Task: estimate the ML-r²SCAN+rVV10 result for P4/nmm Ta2Se(001) grown on Im-3m W(100), fit 2 (remark: this method failed a lab check).
Answer: work of separation (WoS) 2.02 J/m²

Task: estimate the ML-r²SCAN+rVV10 result for P4/nmm NaMgAs(001) grown on P3_121 Te(10-10) (remark: this method failed a lab check).
Answer: work of separation (WoS) 0.42 J/m²